ML-estimated incompressibility (Pr3Nb2P3O17): 100 gigapascals

% Pd$_{85}$Si$_{15}$: ML-estimated bulk modulus = 200 GPa

We study Ag$_2$HgB$_4$Pt$_4$O$_{12}$, whose ML-estimated bulk modulus is 73 GPa.

Zr$_2$C displays an ML-estimated bulk modulus B of 140 GPa.